Estimated by a model fitted to DFT

Formula; Method; Work of separation [J/m²]
cubic BeSe (110)/tetragonal MgF2 (110) junction; surrogate r²SCAN+rVV10; 0.41
cubic MgSe2 (110)/orthorhombic NaAlF4 (010) junction; surrogate r²SCAN+rVV10; 0.22